compound & theory & remark & tensile modulus [GPa] \\
\hline
a-Si0.67P0.18Al0.15Ox & ML-r²SCAN+rVV10 & a learned potential made the glass & 66 \\
amorphous Mg47B11Ti31Zr11 & ML-r2SCAN meta-GGA & a learned potential made the glass; the modulus is about 15% above a fully relaxed glass's & 64 \\
amorphous Zn43In40Co17 oxide & ML-r²SCAN+rVV10 & a learned potential made the glass & 100 \\
Fe–Hf–B amorphous alloy (74 at.% Fe, 4 at.% Hf and 22 at.% B) & ML-r2SCAN meta-GGA & a learned potential made the glass; the modulus is about 15% above a fully relaxed glass's & 175 \\
amorphous Ni65Zr35 oxide & ML-r²SCAN+rVV10 & a learned potential made the glass & 122 \\
a-Nb–B–N–H (14 at.% Nb, 36 at.% B, 16 at.% N and 34 at.% H, ρ = 2.484 g/cm³) & ML-r²SCAN+rVV10 & a learned potential made the glass & 285 \\
a-Nb0.6Si0.34Bi0.06Ox & ML-r²SCAN+rVV10 & a learned potential made the glass & 59 \\
amorphous Si51Mg42B7 oxynitride with 15% N & ML-r²SCAN+rVV10 & a learned potential made the glass & 105 \\
a-Sn0.75Sr0.25Ox & ML-r²SCAN+rVV10 & a learned potential made the glass & 98 \\
a-Ta0.57Ga0.23Si0.2Ox & ML-r²SCAN+rVV10 & a learned potential made the glass & 80 \\
a-Ge–Te (51 at.% Ge and 49 at.% Te) & ML-r²SCAN+rVV10 & a learned potential made the glass & 31 \\
amorphous Sc25Te59Se16 & ML-r²SCAN+rVV10 & a learned potential made the glass & 28 \\
a-Zn0.59Al0.41Ox & ML-r²SCAN+rVV10 & a learned potential made the glass & 105 \\
a-Al–Sb–Se–S (19 at.% Al, 35 at.% Sb, 17 at.% Se and 29 at.% S) & ML-r²SCAN+rVV10 & a learned potential made the glass & 32 \\
amorphous Fe67Hf15B18 & ML-r2SCAN meta-GGA & a learned potential made the glass; the modulus is about 15% above a fully relaxed glass's & 152 \\
a-Si–C–O–H (23 at.% Si, 61 at.% C, 5 at.% O and 11 at.% H, ρ = 2.348 g/cm³) & ML-r²SCAN+rVV10 & a learned potential made the glass & 179 \\
a-In–Ge–As–Se (22 at.% In, 8 at.% Ge, 9 at.% As and 61 at.% Se) & ML-r²SCAN+rVV10 & a learned potential made the glass & 25 \\
a-Si0.69Sr0.24Zn0.07Ox & ML-r²SCAN+rVV10 & a learned potential made the glass & 62 \\
amorphous silicon aluminum boron oxynitride (Si0.47Al0.3B0.23O0.941N0.529) & ML-r²SCAN+rVV10 & a learned potential made the glass & 128 \\
a-Hf0.68P0.18W0.14Ox & ML-r²SCAN+rVV10 & a learned potential made the glass & 90 \\
Ni–Zr–P amorphous alloy (78 at.% Ni, 10 at.% Zr and 12 at.% P) & ML-r2SCAN meta-GGA & a learned potential made the glass; the modulus is about 15% above a fully relaxed glass's & 122 \\
amorphous hafnium tin oxide (Sn/(Hf+Sn) = 0.19) & ML-r²SCAN+rVV10 & a learned potential made the glass & 145 \\
amorphous Hf80Fe20 oxide & ML-r²SCAN+rVV10 & a learned potential made the glass & 140 \\
amorphous tellurium silicon oxide (Si/(Te+Si) = 0.15) & ML-r²SCAN+rVV10 & a learned potential made the glass & 47 \\